Surrogate-model predictions

P4/mmm CuAu(101) on P-3m1 Sc2C(0001) by estimated r2SCAN+rVV10 -> work of separation 3.37 J/m²
TiSi₂(021) (Cmcm)/cubic YIr₂(110) by estimated r2SCAN+rVV10 -> work of separation 4.51 J/m²
orthorhombic CaTi₂O₄(021)/cubic PrMg₂(111) by estimated r2SCAN+rVV10 -> work of separation 2.57 J/m²
Pm-3m NbIr3(100) on I4/mmm MoSi2(110) by estimated r2SCAN+rVV10 -> work of separation 5.27 J/m²
P63/mcm Hf5Si3(0001) on Fm-3m Pt(100) by estimated r2SCAN+rVV10 -> work of separation 6.39 J/m²
cubic HoS(100)/cubic Mg₂Si(111) by estimated r2SCAN+rVV10 (remark: this method failed a lab check: work of separation) -> work of separation 0.96 J/m²
cubic MgAg(100)/cubic BaSnO₃(100) by estimated r2SCAN+rVV10 (remark: this method failed a lab check: work of separation) -> work of separation 2.49 J/m²
I4/mcm Zr2Ni(211) on I4/m Ti5Te4(110) by estimated r2SCAN+rVV10 -> work of separation 1.91 J/m²
P6422 TaSi2(10-10) on F-43m Li2AgSb(110) by estimated r2SCAN+rVV10 (remark: this method failed a lab check: work of separation) -> work of separation 1.91 J/m²
Ce(111)/IrSi(011) (MnP type) interface by estimated r2SCAN+rVV10 (remark: this method has passed no lab check, and failed one on pairs that react) -> work of separation 3.7 J/m²
cubic Nb(100)/cubic Si(111) by estimated r2SCAN+rVV10 (remark: this method failed a lab check: work of separation) -> work of separation 4.26 J/m²
hexagonal CuI(112̄0)/cubic CdSe(110) by estimated r2SCAN+rVV10 -> work of separation 0.23 J/m²
Cmcm ZrGe2(021) on R3m InGaZnO4(11-20) by estimated r2SCAN+rVV10 (remark: this method failed a lab check: work of separation) -> work of separation 1.05 J/m²
tetragonal BaAl₂Te₄(100)/tetragonal ScPO₄(100) by estimated r2SCAN+rVV10 -> work of separation 0.2 J/m²
hexagonal AlN(101̄0)/orthorhombic Ca₂Al₂O₅(010) by estimated r2SCAN+rVV10 -> work of separation 2.99 J/m²
cubic YPt₂(111)/rhombohedral Y₂C(0001) by estimated r2SCAN+rVV10 -> work of separation 3.49 J/m²
tetragonal Ti₅Si₄(001)/cubic Pd₁₃Te₃(100) by estimated r2SCAN+rVV10 -> work of separation 4.4 J/m²
cubic InSb(111)A/hexagonal BN(0001) by estimated r2SCAN+rVV10 -> work of separation 0.32 J/m²
orthorhombic V₃B₄(110)/orthorhombic NiSb₂(010) by estimated r2SCAN+rVV10 -> work of separation 2.05 J/m²
Fm-3m Co2MnGe(111) on P213 PtAl(100) by estimated r2SCAN+rVV10 -> work of separation 3.7 J/m²
Zn(0001) on Al2O3(01−12) (corundum structure) by estimated r2SCAN+rVV10 (remark: this method failed a lab check: a work of adhesion's change between two substrates) -> work of separation 0.68 J/m²
cubic SrHg(110)/orthorhombic YF₃(010) by estimated r2SCAN+rVV10 (remark: this method failed a lab check: work of separation) -> work of separation 0.51 J/m²
tetragonal PdHg(111)/monoclinic Ag₂ZnSiS₄(010) by estimated r2SCAN+rVV10 (remark: this method failed a lab check: work of separation) -> work of separation 1.1 J/m²
Fm-3m CoSi2(110) on C2/m CuAl(10-1) by estimated r2SCAN+rVV10 -> work of separation 2.59 J/m²